Estimated by a model fitted to DFT

Pm-3m ZrRh3(111) on P-31m Ta2N(10-10); ML-r2SCAN+rVV10; work of interfacial separation 4.61 J m⁻²
Ir(111) on CaMoO4(112); ML-r2SCAN+rVV10 (remark: this method failed a lab check: a work of adhesion's change between two substrates); work of separation (WoS) 0.88 J m⁻²